# ML estimates for known or invented materials (not first-principles results)

Calculations on La4Hf2MnGa2O5 (Pmmm) with ML-DFT-r2SCAN yield an interband contribution to ε2 at 3 eV of 8.5. Calculations on Mg3SSe2 (Immm) with ML-r²SCAN+rVV10 shifted to the HSE06 gap yield a refractive index n in the crystallographic c direction at λ = 589 nm of 2.46.